Estimates from a network trained on simulations for materials that may not exist (not simulated directly).

compound, space group, method, surface energy [J m-2]
monoclinic GeMoO4(310) surface, C2/m, ML-r2SCAN meta-GGA, 1.28
tetragonal SrMn2Ga2Ge3(112) surface, P4mm, ML-r2SCAN meta-GGA, 0.77